All results below come from a machine-learned surrogate that estimates what the named method would give; none is a calculation or measurement. Some random noise has been added.

With exchange and correlation described by ML-estimated HSE06, the pair binding energy (energy of the isolated neutral defects minus that of the neutral pair) for the first-neighbour pair formed by the Ta_i defect and the F interstitial in rutile GeO2 is 4.34 eV.
Result for the Nb interstitial and O occupying one As site on neighbouring sites in BAs (F-43m), ML-estimated HSE06 level, neutral-pair binding energy: about 3.27 eV.
In the case of a pair of adjacent defects in Si2N2O (Cmc21) comprising one H atom in an interstitial position and Ru at an interstitial site, the binding energy (drop in energy from two distant neutral defects to one neutral pair) from ML-estimated HSE06 is about 2.9 eV.
In ML-estimated HSE06, the association energy (energy released on pairing, with all species neutral) associated with a defect pair in BN (F-43m) with the Mn_i defect next to Si occupying one B site is 0.9 eV.
For the pair binding energy (neutral charge states, negative if unbound) for a complex of one Cd atom in place of a host Zn atom and substitutional Re on the Zn site at nearest-neighbour separation in ZnTe (F-43m), the ML-estimated HSE06 value is about 0.83 eV.
The ML-estimated HSE06 functional places the binding energy (cost of moving the two defects far apart, all species neutral) for a pair of adjacent defects in litharge-type SnO comprising the C-on-O substitution and Cu on the Sn sublattice at 0.7 eV.
Applied to a complex of the Na_i defect and C substituting for Ti at nearest-neighbour separation in anatase TiO2, ML-estimated HSE06 gives the neutral-pair binding energy as about 1.75 eV.
For reference, the ML-estimated HSE06 binding energy (energy released when two neutral defects form a neutral pair) for a single Ga vacancy paired with one Mg atom in place of a host Ga atom at nearest-neighbour distance in GaP is about 0.61 eV.
The ML-estimated HSE06 result for the pair binding energy (neutral charge states, negative if unbound) of the Al_Si substitutional defect immediately neighbouring an extra Zn atom between lattice sites in β-Si3N4 is 5.37 eV.
With ML-estimated HSE06, the defect binding energy (pair and separate parts all uncharged, positive means bound) for a defect pair in rutile GeO2 with the Be-on-Ge substitution next to a single Mn interstitial is 5.6 eV.
For the Ge-on-Hf substitution directly beside O at an interstitial site in hafnon, HfSiO4, the binding energy (neutral pair relative to its separate neutral parts, positive if bound) at the ML-estimated HSE06 level of theory is 1.0 eV.
For the binding energy (neutral pair relative to its separate neutral parts, positive if bound) for substitutional Bi on the Sc site as a nearest neighbour of an interstitial H atom in bixbyite Sc2O3, the ML-estimated HSE06 value is about 1.0 eV.
Method: ML-estimated HSE06; property: pair binding energy (energy of the isolated neutral defects minus that of the neutral pair); structure: the Cu_Hf substitutional defect and Mn substituting for Si side by side in HfSiO4 (I41/amd); value: 1.8 eV.
Q: What is the ML-estimated HSE06 binding energy (energy released when two neutral defects form a neutral pair) for the 1NN complex of substitutional B on the Ga site with N substituting for Sb in zinc-blende GaSb? A: about 0.46 eV.
The table lists the ML-estimated HSE06 pairing energy (isolated neutral defects minus neutral pair, positive if bound) for the first-neighbour pair formed by the Fe_Mo substitutional defect and interstitial W in bulk 2H-MoS2 as 2.59 eV.
Our ML-estimated HSE06 estimate of the binding energy (cost of moving the two defects far apart, all species neutral) for one Na atom in place of a host Al atom paired with B at an interstitial site at nearest-neighbour distance in θ-Al2O3 is about 8.77 eV.
